ML-r²SCAN predicts that the (001) surface plane of monoclinic Lu₃AuSn₃ intermetallic (C2/m) has a specific surface energy of 0.91 J/m².